# ML estimates for possibly hypothetical materials (not calculations)

Crystal	Symmetry	Functional	Refractive-index anisotropy at 589 nm
Cu2ZnSnTe3S	Cm, No. 8	ML-r2SCAN+rVV10 shifted to the HSE06 gap	0.43
sodium calcium protactinium sulfide (Na3Ca2PaS6)	C2/m, No. 12	ML-r2SCAN shifted to the HSE06 gap	0.075
Li2Mg2ZrCd4Se8S	P21, No. 4	ML-r2SCAN shifted to the HSE06 gap	0.036
As7TeO20	C2	ML-r2SCAN shifted to the HSE06 gap	0.208
RbCdZrF7	Cmcm	ML-r2SCAN shifted to the HSE06 gap	0.0118
Ac32Te24Se3S21	Pm, No. 6	ML-r2SCAN shifted to the HSE06 gap with spin–orbit coupling	0.073
cesium rubidium lithium arsenide (CsRbLi4As2)	Pmm2, No. 25	ML-r2SCAN+rVV10 shifted to the HSE06 gap	0.245
rubidium hexafluorostannate(IV)	P-3m1, No. 164	ML-r2SCAN shifted to the HSE06 gap	0.0118